Estimated by a model fitted to DFT

Calculations on a N–P defect pair (N$_{B}$–P$_{N}$) in c-boron nitride with surrogate HSE yield an E$_{b}$ (isolated defects minus complex) for E$_{F}$ = E$_{v}$ + E$_{g}$/2 of 1.96 eV.
With ML-predicted HSE, we obtain for Lu on Y's site next to a vacancy of Y in cubic Y2O3 (Ia-3) (remark: shallow levels aren't counted) a (0/−3) defect level above the top of the valence band of 1.84 eV.
Calculations on v$_{Se}$-mediated S$_{Se}$ diffusion in cubic ZnSe (zinc(II) selenide) (F-43m) (zinc-blende, charge state 0) with surrogate r²SCAN yield a migration barrier of 2.23 eV.
Calculations on an Al–Ni defect pair (Al$_{Zr}$–Ni$_{i}$) in monoclinic zirconium dioxide (P2$_{1}$/c) with estimated HSE yield an E$_{b}$ (isolated defects minus complex) for n-type limit, E$_{F}$ = E$_{c}$ of 0.56 eV.
With ML-r²SCAN, we obtain for migration of the Ti interstitial in orthorhombic Si$_{2}$N$_{2}$O (disilicon dinitride oxide) (Cmc2$_{1}$) (orthorhombic, charge state +1) a migration barrier of 0.82 eV.
Calculations on v$_{Al}$-mediated Ag$_{Al}$ diffusion in hexagonal AlN (aluminum nitride) (P6$_{3}$mc) (wurtzite, charge state -5) with ML-predicted HSE yield a migration barrier of 2.34 eV.
Calculations on a K–P defect pair (K$_{Ga}$–P$_{N}$) in hexagonal gallium(III) nitride with surrogate HSE (remark: shallow levels aren't counted) yield an acceptor ionization energy (0/−1) of 1.5 eV.
Calculations on migration of the Ga interstitial in tetragonal ZrSiO$_{4}$ (zirconium orthosilicate) (I4$_{1}$/amd) (zircon-type, charge state +1) with ML-HSE yield a migration barrier of 0.51 eV.
Calculations on Mn migration by the interstitial mechanism in SiC (P63mc) (4H, charge 0) with ML-predicted r²SCAN yield a migration barrier of 2.29 eV.
Calculations on F on As's site next to P on Al's site in zinc-blende AlAs (F-43m) with surrogate HSE (remark: shallow levels aren't counted) yield an acceptor ionization energy (0/−1) of 1.99 eV.
With ML-predicted HSE, we obtain for Bi on Ge's site next to N on Ge's site in diamond-cubic Ge (Fd-3m) an E$_{b}$ (isolated defects minus complex) for (Bi$_{Ge}$–N$_{Ge}$)$^{0}$ formed from Bi$_{Ge}^{+1}$ + N$_{Ge}^{-1}$ of 1.32 eV.
Calculations on a F–Nb defect pair (F$_{S}$–Nb$_{Mo}$) in molybdenite (molybdenum disulphide) (P6$_{3}$/mmc) with ML-predicted HSE yield an E$_{b}$ (isolated defects minus complex) for (F$_{S}$–Nb$_{Mo}$)$^{-1}$ formed from F$_{S}^{0}$ + Nb$_{Mo}^{-1}$ of 0.27 eV.
With ML-predicted r²SCAN, we obtain for migration of the W interstitial in monoclinic Ga$_{2}$O$_{3}$ (gallium(III) oxide) (C2/m) (β-phase, charge state 0) a migration barrier of 1.21 eV.
With estimated HSE, we obtain for a Sc–Cr defect pair (Sc$_{Zn}$–Cr$_{i}$) in zincblende zinc sulphide (F-43m) an E$_{b}$ (isolated defects minus complex) for (Sc$_{Zn}$–Cr$_{i}$)$^{+2}$ formed from Sc$_{Zn}^{+1}$ + Cr$_{i}^{+1}$ of -0.2 eV.
Calculations on Hf on the O site adjacent to a vanadium interstitial in monoclinic hafnia (P2$_{1}$/c) with ML-HSE yield an E$_{b}$ (isolated defects minus complex) for (Hf$_{O}$–vanadium$_{i}$)$^{-1}$ formed from Hf$_{O}^{-1}$ + vanadium$_{i}^{0}$ of 1.7 eV.
Calculations on v$_{O}$-mediated C$_{O}$ diffusion in trigonal GeO$_{2}$ (germania) (P3$_{1}$21) (α-quartz, charge state +2) with ML-predicted HSE yield a migration barrier of 2.85 eV.
With estimated HSE, we obtain for an Ag–Si defect pair (Ag$_{Al}$–Si$_{La}$) in rhombohedral perovskite LAO (remark: shallow levels aren't counted) a (+1/0) defect level above the top of the valence band of 0.96 eV.
With surrogate HSE, we obtain for a Mg–Zn defect pair (Mg$_{Hf}$–Zn$_{Hf}$) in hafnon (hafnium orthosilicate) an E$_{b}$ (isolated defects minus complex) for (Mg$_{Hf}$–Zn$_{Hf}$)$^{0}$ formed from Mg$_{Hf}^{0}$ + Zn$_{Hf}^{0}$ of 0.87 eV.
With ML-predicted HSE, we obtain for v$_{B}$-mediated Ge$_{B}$ diffusion in cubic BAs (boron arsenide) (F-43m) (zinc-blende, charge state 0) a migration barrier of 4.01 eV.
With surrogate HSE, we obtain for a Ti–Co defect pair (Ti$_{W}$–Co$_{i}$) in 2H-tungsten diselenide (remark: shallow levels aren't counted) an acceptor ionization energy (0/−1) of 0.28 eV.
With ML-estimated HSE, we obtain for a Te–Te defect pair (Te$_{F}$–Te$_{F}$) in cubic calcium fluoride an E$_{b}$ (isolated defects minus complex) for (Te$_{F}$–Te$_{F}$)$^{+2}$ formed from Te$_{F}^{+1}$ + Te$_{F}^{+1}$ of 2.68 eV.
With ML-estimated HSE, we obtain for a Be–Co defect pair (Be$_{i}$–Co$_{i}$) in zincblende gallium(III) arsenide (F-43m) an E$_{b}$ (isolated defects minus complex) for (Be$_{i}$–Co$_{i}$)$^{+3}$ formed from Be$_{i}^{+2}$ + Co$_{i}^{+1}$ of -0.58 eV.
With ML-predicted HSE, we obtain for Be on Si's site next to Ta on Si's site in β-Si3N4 (P63/m) an E$_{b}$ (isolated defects minus complex) for (Be$_{Si}$–Ta$_{Si}$)$^{-2}$ formed from Be$_{Si}^{-2}$ + Ta$_{Si}^{0}$ of 0.43 eV.
With estimated HSE, we obtain for a La–W defect pair (La$_{In}$–W$_{Ga}$) in monoclinic InGaZnO$_{4}$ (IGZO) (P2/m) (long-range-ordered alloy) an E$_{b}$ (isolated defects minus complex) for n-type limit, E$_{F}$ = E$_{c}$ of 0.08 eV.